# Machine-learning estimates for possibly hypothetical materials (not first-principles results)

ML-r²SCAN predicts that TlPu2O6 in P-31m has a static relative permittivity of 19.9.
ML-r2SCAN+U and HSE06 predicts that BaCu2(PO4)2 in R-3 has a static relative permittivity of 9.1.
ML-r²SCAN gives NaInBP<sub>2</sub> in C2/m a static relative permittivity of 12.3.
ML-r²SCAN predicts that Na<sub>5</sub>NF<sub>2</sub> in Immm has a static relative permittivity of 9.3.
ML-r²SCAN predicts that In<sub>7</sub>GaBi<sub>8</sub>Te<sub>8</sub>O<sub>48</sub> in P-1 has a static relative permittivity of 26.5.
ML-r2SCANh predicts that Zn<sub>2</sub>Hg<sub>2</sub>TeSe<sub>2</sub>O in P-1 has a static relative permittivity of 16.7.
ML-r2SCAN and r2SCAN+rVV10 gives Sn<sub>2</sub>LaInSe<sub>5</sub> in Cmc2<sub>1</sub> a static relative permittivity of 35.7.
ML-r²SCAN predicts that KS<sub>2</sub>O<sub>3</sub> in Cc has a static relative permittivity of 5.58.
ML-r2SCAN+U and HSE06 predicts that Bi3FeO6 in Cmc21 has a static relative permittivity of 38.6.
ML-r2SCAN+U and HSE06 gives Mg<sub>2</sub>CrSbO<sub>6</sub> in R3 a static relative permittivity of 10.3.
ML-r²SCAN predicts that Cu<sub>2</sub>BeSiTe<sub>4</sub> in I-42m has a static relative permittivity of 11.9.
ML-r²SCAN predicts that Bi3BeInS7 in P63 has a static relative permittivity of 38.4.